Task: estimate the ML-r2SCAN+rVV10 with HSE06 band edges result for P42/nmc HfO2(001) on Fm-3m KBr(100).
Answer: valence offset (film less substrate) -1.47 eV

Q: What does ML-r2SCAN+rVV10 give for single-layer SnS2/W(111)?
A: The unrelaxed work of separation is 7.79 J/m².